Example 2.3. Ni(LaO3)2 has an ML-estimated direct bandgap of 2.1 eV. At room temperature, Cu1.764K0.036S has an ML-estimated direct gap of 1.81 electronvolts.